Estimates for ideal, clean interfaces

| compound | method | remark | result |
|---|---|---|---|
| hexagonal MgB₂ (0001) grown on trigonal CaMg₂Sb₂ (0001) | surrogate r2SCAN+rVV10 | this method failed a lab check: work of separation | work of interfacial separation 1.7 J/m2 |
| B2 TiRe (100) grown on cubic Pd₃Sn (111) | surrogate r2SCAN+rVV10 | - | work of interfacial separation 3.8 J/m2 |
| C49-structured TiSi₂ (111)–La (001) interface | surrogate r2SCAN+rVV10 | this method has passed no lab check, and failed one on pairs that react | work of separation (WoS) 2.6 J/m2 |
| delafossite PtCoO₂ (0001) grown on orthorhombic TiGe₂ (010) | surrogate r2SCAN+rVV10 | - | work of interfacial separation 5.3 J/m2 |
| cubic Ag₂O (110) grown on orthorhombic Ba₂ZnSb₂ (010) | surrogate r2SCAN+rVV10 | - | work of interfacial separation 1.7 J/m2 |
| β-Ta₂N (0001) grown on trirutile MgSb₂O₆ (101) | surrogate r2SCAN+rVV10 | this method failed a lab check: work of separation | work of interfacial separation 4.1 J/m2 |
| C2/m Pt3Si(110) on P-3m1 CaMg2Bi2(0001) | surrogate r2SCAN+rVV10 | this method failed a lab check: work of separation | work of interfacial separation 1.9 J/m2 |
| I-42d ZnSnP2(101) on R-3 CaSnO3(01-12) | surrogate r2SCAN+rVV10 | - | work of interfacial separation 0.8 J/m2 |
| orthorhombic Cr₃C₂ (001) grown on brownmillerite-type Ca₂Al₂O₅ (010) | surrogate r2SCAN+rVV10 | this method failed a lab check: work of separation | work of interfacial separation 2.1 J/m2 |
| RhSi (110)–Sb (0001) interface | surrogate r2SCAN+rVV10 | this method has passed no lab check, and failed one on pairs that react | work of separation (WoS) 0.9 J/m2 |
| P41212 Ti5Si4(001) on P4/mmm TiAlN2(110) [rock salt (100)] | surrogate r2SCAN+rVV10 | - | work of interfacial separation 2.5 J/m2 |
| cubic TmAu (100) grown on chalcopyrite CuInTe₂ (103) | surrogate r2SCAN+rVV10 | this method failed a lab check: work of separation | work of interfacial separation 2.2 J/m2 |
| trigonal Ge₂Sb₂Te₅ (0001) grown on trigonal SnS₂ (0001) | surrogate r2SCAN+rVV10 | - | work of interfacial separation 0.2 J/m2 |
| P63/mmc Ti(0001) on Pm-3m NbO(100) | surrogate r2SCAN+rVV10 | - | work of interfacial separation 4.4 J/m2 |
| Ibam SiSe2(110) on Pmmm KAuO2(010) | surrogate r2SCAN+rVV10 | - | work of interfacial separation 0.2 J/m2 |
| P-31c Ti3O(10-10) on P6/mmm CoSn(0001) | surrogate r2SCAN+rVV10 | - | work of interfacial separation 3.9 J/m2 |